Machine-learning estimates, not calculations

AlAs, substitutional bromine impurity at the arsenic site neighboring a substitutional silicon impurity at the aluminum site by ML-HSE06 (remark: shallow levels aren't counted) -> (+/0) defect level above the top of the valence band 1.93 eV
GaN, substitutional indium impurity at the gallium site neighboring chlorine at an interstitial site by ML-HSE06 (remark: shallow levels aren't counted) -> (0/-) defect level above the top of the valence band 2.47 eV
monoclinic Ga<sub>2</sub>O<sub>3</sub>, substitutional lithium impurity at the gallium site neighboring a substitutional antimony impurity at the gallium site by ML-HSE06 (remark: shallow levels aren't counted) -> (2+/+) defect level above the top of the valence band 0.71 eV
Si, chlorine at an interstitial site neighboring cobalt at an interstitial site by estimated HSE06 (remark: shallow levels aren't counted) -> (+/0) defect level above the top of the valence band 0.67 eV
ordered Hf<sub>0.5</sub>Zr<sub>0.5</sub>O<sub>2</sub> (#7), substitutional gallium impurity at the hafnium site neighboring a substitutional scandium impurity at the zirconium site, an ordered alloy by estimated HSE06 (remark: shallow levels aren't counted) -> (2-/4-) defect level above the top of the valence band 5.41 eV
alpha-quartz GeO<sub>2</sub> (#152), substitutional lutetium impurity at the germanium site neighboring cobalt at an interstitial site by estimated HSE06 (remark: shallow levels aren't counted) -> (+/0) defect level above the top of the valence band 3.1 eV
rhombohedral LaAlO<sub>3</sub> (#167), substitutional phosphorus impurity at the lanthanum site neighboring a substitutional sulfur impurity at the oxygen site by ML-HSE06 (remark: shallow levels aren't counted) -> (6+/4+) defect level above the top of the valence band 1.05 eV
AlN, substitutional sodium impurity at the aluminum site neighboring a substitutional yttrium impurity at the aluminum site by estimated HSE06 (remark: shallow levels aren't counted) -> (-/2-) defect level above the top of the valence band 1.77 eV
4H-SiC, substitutional germanium impurity at the silicon site neighboring nickel at an interstitial site by ML-HSE06 (remark: shallow levels aren't counted) -> (0/-) defect level above the top of the valence band 3.01 eV
cubic Y<sub>2</sub>O<sub>3</sub>, substitutional zinc impurity at the yttrium site neighboring carbon at an interstitial site by ML-HSE06 (remark: shallow levels aren't counted) -> (2-/3-) defect level above the top of the valence band 4.37 eV
monoclinic HfO<sub>2</sub> (#14), substitutional calcium impurity at the hafnium site neighboring a substitutional selenium impurity at the oxygen site by surrogate HSE06 (remark: shallow levels aren't counted) -> (0/2-) defect level above the top of the valence band 2.5 eV
2H-WS<sub>2</sub> (#194), substitutional calcium impurity at the tungsten site neighboring a substitutional titanium impurity at the tungsten site by ML-predicted HSE06 (remark: shallow levels aren't counted) -> (-/2-) defect level above the top of the valence band 0.79 eV
alpha-quartz SiO<sub>2</sub>, substitutional scandium impurity at the silicon site neighboring sodium at an interstitial site by estimated HSE06 (remark: shallow levels aren't counted) -> (+/0) defect level above the top of the valence band 0.67 eV
θ-Al<sub>2</sub>O<sub>3</sub> (#12), substitutional bromine impurity at the oxygen site neighboring a substitutional sodium impurity at the aluminum site by ML-estimated HSE06 (remark: shallow levels aren't counted) -> (+/0) defect level above the top of the valence band 1.21 eV
GaAs, gallium-on-arsenic antisite neighboring sodium at an interstitial site by ML-HSE06 (remark: shallow levels aren't counted) -> (+/0) defect level above the top of the valence band 0.17 eV
m-ZrO<sub>2</sub>, substitutional chlorine impurity at the oxygen site neighboring a substitutional hafnium impurity at the zirconium site by ML-estimated HSE06 (remark: shallow levels aren't counted) -> (+/0) defect level above the top of the valence band 4.77 eV